Machine-learning estimates, not calculations

crystal & theory & remark & work of separation [J/m²] \\
\hline
Fm-3m Al(100) on Pnnm CaBr2(100) & ML-estimated r2SCAN+rVV10 & this method failed a lab check: work of separation & 0.18 \\
TmOI(001) [P4/nmm] on top of Sr$_{2}$Nb$_{2}$O$_{7}$(010) [Cmc2$_{1}$] & ML-estimated r2SCAN+rVV10 & - & 0.3 \\
CuAu$_{3}$(100) [Pm$\bar{3}$m] on top of TbMg(100) [Pm$\bar{3}$m] & ML-estimated r2SCAN+rVV10 & - & 3.37 \\
Pt$_{2}$Si(101) [I4/mmm] on top of GeSe(100) [Pnma] & ML-estimated r2SCAN+rVV10 & this method failed a lab check: work of separation & 1.23 \\
ScGe(111) [Cmcm] on top of ZnS(100) [F$\bar{4}$3m] & ML-estimated r2SCAN+rVV10 & this method failed a lab check: work of separation & 1.02 \\
Rh(110) [Fm$\bar{3}$m] on top of Al(100) [Fm$\bar{3}$m] & ML-estimated r2SCAN+rVV10 & - & 4.86 \\
P21/c LaVO4(010) on C2/m MgMoO4(110) & ML-estimated r2SCAN+rVV10 & - & 0.7 \\
NbC(100) [Fm$\bar{3}$m] on top of CdF$_{2}$(110) [Fm$\bar{3}$m] & ML-estimated r2SCAN+rVV10 & this method failed a lab check: work of separation & 1.28 \\
Pa-3 RuTe2(110) on P-62m NaO(10-10) & ML-estimated r2SCAN+rVV10 & - & 1.1 \\
IrO$_{2}$(110) [P4$_{2}$/mnm] on top of YSb(100) [Fm$\bar{3}$m] & ML-estimated r2SCAN+rVV10 & - & 2.48 \\
P4/mmm CuAu(110) on Pnma Pt2Ge3(201) & ML-estimated r2SCAN+rVV10 & - & 2.37 \\
BaPd(010) [Cmcm] on top of InNbO$_{4}$(010) [P2/c] & ML-estimated r2SCAN+rVV10 & this method failed a lab check: work of separation & 1.4 \\
HfSi$_{2}$(010) [Cmcm] on top of Cs$_{2}$SnCl$_{6}$(111) [Fm$\bar{3}$m] & ML-estimated r2SCAN+rVV10 & this method failed a lab check: work of separation & 1.7 \\
TiSi$_{2}$(010) [Cmcm] on top of CaMoO$_{4}$(001) [I4$_{1}$/a] & ML-estimated r2SCAN+rVV10 & this method failed a lab check: work of separation & 1.84 \\
Ti(10$\bar{1}$0) [P6$_{3}$/mmc] on top of TiAl(101) [P4/mmm] & ML-estimated r2SCAN+rVV10 & - & 3.9 \\
P-31m Ta2N(11-2-1) on P-6m2 MoC(10-10) & ML-estimated r2SCAN+rVV10 & - & 5.52 \\
PbZrO$_{3}$(100) [Pbam] on top of AgInS$_{2}$(110) [I$\bar{4}$2d] & ML-estimated r2SCAN+rVV10 & - & 0.74 \\
AgAlS$_{2}$(101) [I$\bar{4}$2d] on top of TlInSe$_{2}$(211) [I4/mcm] & ML-estimated r2SCAN+rVV10 & - & 0.72 \\
Pd$_{4}$Se(100) [P$\bar{4}$2$_{1}$c] on top of Zn(0001) [P6$_{3}$/mmc] & ML-estimated r2SCAN+rVV10 & - & 3.07 \\
Pt$_{3}$Ge(101) [I4/mcm] on top of Re(0001) [P6$_{3}$/mmc] & ML-estimated r2SCAN+rVV10 & - & 4.53 \\
CoPt(101) [P4/mmm] on top of Zr(0001) [P6$_{3}$/mmc] & ML-estimated r2SCAN+rVV10 & - & 4.88 \\
K$_{3}$As(0001) [P6$_{3}$/mmc] on top of Li$_{2}$PdO$_{2}$(011) [Immm] & ML-estimated r2SCAN+rVV10 & - & 0.68 \\
WSi$_{2}$(101) [I4/mmm] on top of SnSe(010) [Cmcm] & ML-estimated r2SCAN+rVV10 & this method failed a lab check: work of separation & 0.84 \\
YPO$_{4}$(100) [I4$_{1}$/amd] on top of TaVO$_{5}$(010) [Pnma] & ML-estimated r2SCAN+rVV10 & - & 0.94 \\